Estimated by a model fitted to DFT

Q: What does ML-estimated HSE06 give for an extra Ni atom between lattice sites as a nearest neighbour of S occupying one Si site in diamond cubic Si (Fd-3m)?
A: The energy gain upon S_Si(+1) + Ni_i(0) → S_Si–Ni_i(+1) is 0.2 eV.

Task: estimate the ML-predicted HSE06 result for an interstitial H atom in the first coordination shell of Ba substituting for Zr in monoclinic ZrO2.
Answer: binding energy evaluated at the conduction band's bottom 0.13 eV

Q: What does ML-predicted HSE06 give for the N_C-Sn_Si complex in 4H-SiC?
A: The binding energy of the pair in charge state +1 is 0.15 eV.

Q: What does surrogate HSE06 give for Ba on Si's site next to P on Si's site in beta-Si3N4 (P63/m)?
A: The binding energy of the neutral pair is 4.38 eV.

Q: What does estimated HSE06 give for a nearest-neighbor pair of Sn at a Mo site and Nb substituting for Mo in 2H-MoS2 (P63/mmc)?
A: The binding energy of the complex formed via Nb_Mo(-1) + Sn_Mo(0) → Nb_Mo–Sn_Mo(-1) is -0.07 eV.

Q: What does estimated r2SCAN give for the Br_O-V_O pair carrying total charge -1 in La2O3 (hexagonal)?
A: The diffusion barrier is 2.93 eV.

Q: What does estimated HSE06 give for a complex of fluorine at an oxygen site and a beryllium interstitial in monoclinic HfO2?
A: The defect-pair binding energy for F_O(+1) + Be_i(-2) → F_O–Be_i(-1) is 1.03 eV.

Task: estimate the ML-predicted HSE06 result for the nearest-neighbour configuration of one Li atom in an interstitial position and a single Be interstitial in wurtzite GaN.
Answer: complex binding energy for total charge +3 -0.76 eV